Machine-learning estimates, not calculations

1. Fm-3m Cu(110) on P-421m BaS3(100): ML-r2SCAN+rVV10 (remark: this method failed a lab check: work of separation) work of separation 1.97 J/m²
2. Ba₃V₂O₈(0001) (R-3m) on SnSe₂(0001) (P-3m1): ML-r2SCAN+rVV10 work of separation 0.29 J/m²
3. Ga(001) (Cmce) on ZrSe₂(0001) (P-3m1): ML-r2SCAN+rVV10 (remark: this method failed a lab check: work of separation) work of separation 0.51 J/m²
4. Mo(110) on NaF(110) (rock salt structure): ML-r2SCAN+rVV10 (remark: this method failed a lab check: a work of adhesion's change between two substrates) work of separation 0.63 J/m²
5. Sr₃GaN₃(10-11) (P6₃/m) on DyCl₃(010) (Cmcm): ML-r2SCAN+rVV10 work of separation 0.5 J/m²
6. P213 PtAl(110) on P212121 Ag2GeO3(001): ML-r2SCAN+rVV10 (remark: this method failed a lab check: work of separation) work of separation 2.87 J/m²
7. GaP(111)B (F-43m) on RbLaSe₂(0001) (R-3m): ML-r2SCAN+rVV10 work of separation 0.55 J/m²
8. Ra(110) (Im-3m) on HfO₂(110) (Fm-3m): ML-r2SCAN+rVV10 (remark: this method failed a lab check: work of separation) work of separation 1.01 J/m²
9. Nb₅N₆(10-10) (P6₃/mcm) on ZrGe₂(010) (Cmcm): ML-r2SCAN+rVV10 work of separation 3.79 J/m²
10. YCu₅(0001) (P6/mmm) on ScPd₃(111) (Pm-3m): ML-r2SCAN+rVV10 work of separation 3.73 J/m²
11. Pm-3m VTc(110) on Cm B4C(010): ML-r2SCAN+rVV10 (remark: this method failed a lab check: work of separation) work of separation 4.59 J/m²
12. ZnS(0001)A (P6₃mc) on Nd₂O₃(0001) (P-3m1): ML-r2SCAN+rVV10 work of separation 0.96 J/m²
13. Zr₅Te₄(110) (I4/m) on Ti(10-10) (P6₃/mmc): ML-r2SCAN+rVV10 work of separation 2.21 J/m²
14. Zr₅Te₆(10-10) (P-3m1) on Th(111) (Fm-3m): ML-r2SCAN+rVV10 work of separation 1.68 J/m²
15. HoTl(100) (Pm-3m) on Sr₃SiO(010) (Pnma): ML-r2SCAN+rVV10 (remark: this method failed a lab check: work of separation) work of separation 1.75 J/m²
16. I41/amd Sn(100) on R-3m PdCoO2(0001): ML-r2SCAN+rVV10 work of separation 3.82 J/m²
17. Ca₂AsI(0001) (R-3m) on LiNbO₃(11-20) (R3c): ML-r2SCAN+rVV10 work of separation 0.29 J/m²
18. Pmn21 WTe2(001) on P4/mmm Ba2Nb5O9(001): ML-r2SCAN+rVV10 work of separation 0.91 J/m²
19. Ti(10-10) (P6₃/mmc) on In₆S₇(001) (P2₁/m): ML-r2SCAN+rVV10 (remark: this method failed a lab check: work of separation) work of separation 3.45 J/m²
20. W(110) (Im-3m) on CaSnO₃(01-12) (R-3): ML-r2SCAN+rVV10 (remark: this method failed a lab check: work of separation) work of separation 2.28 J/m²
21. Fd-3m LiZn(111) on I4/mmm In(101): ML-r2SCAN+rVV10 work of separation 1.34 J/m²
22. ZrMo₂(111) (Fd-3m) on SnTe(100) (Fm-3m): ML-r2SCAN+rVV10 (remark: this method failed a lab check: work of separation) work of separation 2.96 J/m²
23. TaAs₂(10-1) (C2/m) on FeNi₃(100) (Pm-3m): ML-r2SCAN+rVV10 work of separation 3.1 J/m²
24. Y₃Ge₄(001) (Cmcm) on TlBiTe₂(0001) (R-3m): ML-r2SCAN+rVV10 (remark: this method failed a lab check: work of separation) work of separation 0.78 J/m²
25. MoSe₂(0001) (P6₃/mmc) on ZnCr₂O₄(111) (Fd-3m): ML-r2SCAN+rVV10 work of separation 0.31 J/m²
26. LaRh₂(100) (Fd-3m) on Nb₃Te(100) (Pm-3n): ML-r2SCAN+rVV10 work of separation 4.31 J/m²
27. NiS(11-20) (R3m) on NaInSe₂(10-14) (R-3m): ML-r2SCAN+rVV10 (remark: this method failed a lab check: work of separation) work of separation 0.43 J/m²
28. CrO₂(100) (P4₂/mnm) on NaF(100) (Fm-3m): ML-r2SCAN+rVV10 (remark: this method failed a lab check: work of separation) work of separation 0.54 J/m²
29. TiC(100) (Fm-3m) on Ba₃P₄(110) (Fdd2): ML-r2SCAN+rVV10 (remark: this method failed a lab check: work of separation) work of separation 0.97 J/m²
30. Cmcm NiB(111) on Pm-3m ThTe(110): ML-r2SCAN+rVV10 work of separation 2.47 J/m²
31. F-43m SiGe(110) on Pm-3m ScF3(100): ML-r2SCAN+rVV10 work of separation 0.95 J/m²
32. Pm-3m Pd3Sn(111) on Pm-3m LaCd(111): ML-r2SCAN+rVV10 work of separation 2.6 J/m²